Within ML-r2SCAN meta-GGA, the (201) surface of LaVON [P4/nmm] is found to have a work function φ of 2.43 eV.
Within ML-r2SCAN meta-GGA, a (001)-oriented SnIn₈Mg₂ surface [#123] is found to have a work function φ of 4.05 eV.
a (113)-oriented Au₁₂Pd₉V₂Ti surface [#123] was studied in ML-r2SCAN meta-GGA, where its work function φ equals 4.92 eV.
a (101)-oriented Nb₂Ca₃S₇ surface [#139] was studied in ML-r2SCAN meta-GGA, where its work function φ equals 4.47 eV.
The (01-18) surface of Y2Sc2Ti2As [R-3m] was studied in ML-r2SCAN+rVV10, where its work function φ equals 3.36 eV.
Within ML-r2SCAN meta-GGA, a (011̄1)-oriented RuNb₂ surface [#164] is found to have a work function φ of 4.32 eV.
a (111)-oriented GaNb₃Pd₂ surface [#224] was studied in ML-r2SCAN meta-GGA, where its work function φ equals 4.02 eV.
Within ML-r2SCAN meta-GGA, the (103) surface of PuCoAs2 [P4/nmm] is found to have a work function φ of 3.93 eV.
a (31̄2̄1)-oriented Pt₆PdZnAl₈ surface [#146] was studied in ML-r2SCAN meta-GGA, where its work function φ equals 4.58 eV.
The (001) surface of Ta4WAg4 [C2/m] was studied in ML-r2SCAN meta-GGA, where its work function φ equals 4.00 eV.
Within ML-r2SCAN meta-GGA, a (001)-oriented Ni₁₀Sr₂Ba₃B₁₀ surface [#12] is found to have a work function φ of 2.38 eV.
Within ML-r2SCAN meta-GGA, a (110)-oriented Nb₂₁Se₈ surface [#87] is found to have a work function φ of 3.67 eV.